Surrogate-model predictions

Calculations on Pbcn Mo2C(010) on P-3m1 CaZn2P2(0001) with ML-predicted r²SCAN+rVV10 (remark: this method failed a lab check: work of separation) yield an ideal work of separation (W_sep) of 2.58 J/m^2.